Estimates, from a fitted model

# ML-estimated band gap [eV]; ML-estimated enthalpy of formation ΔH_f [eV per atom]
Rb5ErZnPd6Se11: 1.26, -0.91
GaAs0.67P0.33: 1.82, -0.46
Ba2Sc0.75Gd0.25FeO5: 2.54, -2.98
Na1.9Li0.1HPO3: 7.09, -2.06
K2TiAg2S4 (potassium titanium silver sulfide): 2.29, -1.09
Rb4Ag9(SbO3)4: 2.43, -1.00
Pr4Ge3S6O6 (No. 148): 3.48, -2.31
LaCo0.6Ni0.4O3: 0.46, -2.59